Properties predicted by machine learning for real and hypothetical materials.

ML-r2SCAN+rVV10 run on tetragonal Bi₂SiO₄(SO₄) (space group I4̄) finished: shear modulus = 50 GPa
ML-r2SCAN meta-GGA run on AgBiTi2O6 (space group Pmc21) finished: shear modulus = 48.4 GPa
ML-r2SCAN meta-GGA run on YIn31O48 (space group P2) finished: shear modulus = 65 GPa
ML-r2SCAN meta-GGA run on Ti6MnV2Ge6Ru8 (space group Fm-3m) finished: shear modulus = 106 GPa